Compound, Symmetry, System, Functional, Result
Ni3Mn2Li3F28, "R-3m, rhombohedral", at 300 K, ML-r²SCAN+U, lattice thermal diffusivity 0.62 mm²/s
YSbO4, "P4/nbm, tetragonal", at 300 K, ML-DFT (r2SCAN), isochoric heat capacity 2.51 MJ/(m³ K)
Zr5Mg4Al, P4/mmm, -, ML-DFT (r2SCAN), Debye temperature 331 K
Sr3YSn2B4Rh10, "Pm, monoclinic", -, ML-DFT (r2SCAN), colour CIELAB (L*) 74.8